A fitted model's guesses for possibly hypothetical materials:

| Crystal | Symmetry | Theory | Absorption of a small sphere in water (700 to 1350 nm) [μm²/μm³] |
|---|---|---|---|
| rhombohedral TeRu₂W | No. 166 | ML-r2SCAN | 2.99 |